Rough figures, taken from calculations and perturbed at random.

In approximate HSE06, the segregation energy (from the interior of Si) associated with Ge on (001) Si with Te substitution for either Ge or Si at the interface (1.69×10¹⁴ cm⁻²) is about 0.0 eV.
Approximate HSE06 puts the migration barrier (within the (0 0 1) plane) for $\mathrm{B_{i}}$ migration in ordered zinc-blende In$_{0.5}$Ga$_{0.5}$As (1+ charge state) at about 0.90 eV.
For the valence offset (film less substrate) for the cubic PbTiO$_{3}$ (110)/Sr$_{3}$P$_{4}$ (010) heterojunction, the approximate r²SCAN+rVV10 with HSE06 band edges value is -2.8 eV.
When diffusion of C-site B via C vacancies in 4H-silicon carbide (1- charge state) is treated with approximate r²SCAN, the migration barrier (within the (0 0 1) plane) is about 4.2 eV.
Note that the approximate r²SCAN upper bound on the migration barrier (in all three dimensions) for $\mathrm{Ag_{i}}$ migration in rutile germanium dioxide (2+ charge state, unpaired electrons: 1) is about 2.08 eV.
Density functional theory with approximate r²SCAN puts the segregation energy at the deepest site for Zn in Ag at 550 K at about -0.3 eV.
The approximate r²SCAN+rVV10 with HSE06 band edges prediction for the valence offset (film less substrate) of the GaSe (0001) [P6$_{3}$/mmc]/HfSiO$_{4}$ (101) heterojunction is 1.24 eV.
Based on approximate r²SCAN with HSE06 band edges, the hole barrier for the Ti$_{3}$Ga/O-terminated diamond (111) contact (remark: this method failed its lab check) is estimated at about 1.85 eV.
The approximate HSE06 with spin–orbit coupling hole barrier from the first layer into the second for the Ga$_{0.5625}$In$_{0.4375}$P–In$_{0.1875}$Ga$_{0.8125}$P$_{0.8125}$Sb$_{0.1875}$ heterointerface (substrate: GaAs(001)) is -0.36 eV.
In this work, the electron barrier from the first layer into the second for the GaP–Ga$_{0.0625}$Al$_{0.9375}$P heterointerface (substrate: GaP(001)) at the approximate HSE06 with spin–orbit coupling level is about -0.33 eV.
Note on $\mathrm{Si_{i}}$ migration in orthorhombic yttrium fluoride (neutral charge state): upper bound on the migration barrier (in all three dimensions) with approximate r²SCAN is about 0.78 eV.
